Estimates from a network trained on simulations:

Formula & Symmetry & Case & Functional & Result \\
\hline
monoclinic TaTe₂ (tantalum ditelluride) & C2/m, monoclinic & - & ML-r2SCAN+rVV10 & mean linear thermal expansion at 300 K 13.2 ppm/K \\
(100)-oriented monoclinic Bi₂SeS₂ surface & P2₁/m, monoclinic & from the bulk band edges & ML-HSE & ionization energy 5.81 eV \\